Machine-learning estimates for possibly hypothetical materials:

At the ML-HSE06 hybrid DFT level, uranium vanadium oxide (UVO₅) (P222₁) shows an estimated bandgap of 2.57 eV.
According to ML-HSE06 hybrid DFT, Bi2 Pb2 Po2 S3 (P3̄m1) has an estimated bandgap of 0.59 eV.
At the ML-HSE06 hybrid DFT level, K1 Na1 Nb2 O11 Rb2 Tc2 (R3) shows an estimated bandgap of 2.19 eV.
At the ML-HSE06 hybrid DFT level, silver ruthenium fluoride (Ag₄RuF₇) (P1) shows an estimated bandgap of 1.65 eV.
At the ML-HSE06 hybrid DFT level, Ge₄(CO₃)Br₆·H₂O (P2₁/m) shows an estimated bandgap of 3.78 eV.
According to ML-GW (G₀W₀@r2SCAN), As2 Bi1 Cs5 Si1 (Pnma) has an estimated bandgap of 1.57 eV.
At the ML-HSE06 hybrid DFT level, B3 La1 O6 (Imm2) shows an estimated bandgap of 7.08 eV.
According to ML-HSE06 hybrid DFT, Al2 Ga1 Rh10 Th14 Zn1 (P4/mmm) has an estimated bandgap of 0.00 eV.
According to ML-HSE06 hybrid DFT, Rb₂Na₄As₆O₁₈·6H₂O (P1̄) has an estimated bandgap of 5.76 eV.
According to ML-HSE06 hybrid DFT, Ba3 F9 K1 La1 Te1 (P1) has an estimated bandgap of 1.81 eV.
At the ML-HSE06 hybrid DFT level, cobalt copper iron oxide (CoCu₃Fe₄O₁₂) (Im3̄) shows an estimated bandgap of 1.89 eV.
According to ML-HSE06 hybrid DFT, Sr3As4O12I2 (P-3) has an estimated bandgap of 3.86 eV.
According to ML-HSE06 hybrid DFT, Sc2SbTe (R-3m) has an estimated bandgap of 0.00 eV.
At the ML-HSE06 with spin-orbit coupling level, Rb2LiNbSe4 (Fddd) shows an estimated bandgap of 2.61 eV.
According to ML-HSE06 hybrid DFT, Cl8 O2 Se2 Sn1 (C2/c) has an estimated bandgap of 3.97 eV.
At the ML-HSE06 hybrid DFT level, Ti4H4N2O10V4Mg (Cmcm) shows an estimated bandgap of 1.83 eV.
According to ML-HSE06 hybrid DFT, Al1 As2 Ga3 Sb2 (C2) has an estimated bandgap of 1.19 eV.
According to ML-HSE06 hybrid DFT, gold indium hafnium oxide (AuInHfO₅) (P2₁2₁2₁) has an estimated bandgap of 3.44 eV.
According to ML-HSE06 hybrid DFT, Sc2 Se2 Sr1 Te2 (R3̄m) has an estimated bandgap of 1.50 eV.
At the ML-HSE06 hybrid DFT level, sodium yttrium zinc chloride (NaYZnCl₆) (P3̄1c) shows an estimated bandgap of 5.90 eV.
According to ML-HSE06 hybrid DFT, Ba24 Cr7 O48 Te1 (Cm) has an estimated bandgap of 1.82 eV.
According to ML-HSE06 hybrid DFT, CaLa2In2Se7 (Pbam) has an estimated bandgap of 1.25 eV.
According to ML-HSE06 hybrid DFT, Li2ReBr6 (P63/m) has an estimated bandgap of 2.58 eV.
According to ML-HSE06 hybrid DFT, Ba5 I5 K2 O15 Sr5 Tl3 (Pm) has an estimated bandgap of 2.12 eV.
At the ML-HSE06 hybrid DFT level, titanium zirconium oxide (TiZrO₃) (P1) shows an estimated bandgap of 1.26 eV.
According to ML-HSE06 hybrid DFT, Ba4 F5 N1 (Immm) has an estimated bandgap of 2.23 eV.
At the ML-HSE06 hybrid DFT level, Ga4 Ge1 N8 Sr4 (P1) shows an estimated bandgap of 3.08 eV.
According to ML-HSEsol, magnesium manganese selenide (MgMn₃Se₄) (Pmn2₁) has an estimated bandgap of 3.30 eV.
At the ML-DD-RSH-CAM with spin-orbit coupling level, H₇C₉S₂N₃O₆ (I4̄) shows an estimated bandgap of 5.67 eV.
At the ML-HSE06 hybrid DFT level, strontium calcium sulfide (Sr₂CaS₃) (P3̄m1) shows an estimated bandgap of 3.38 eV.
According to ML-DD-RSH-CAM with spin-orbit coupling, Zr3P4 (I-42m) has an estimated bandgap of 0.05 eV.
At the ML-HSE06 hybrid DFT level, C₁₁H₁₂IO₄P (P1̄) shows an estimated bandgap of 4.24 eV.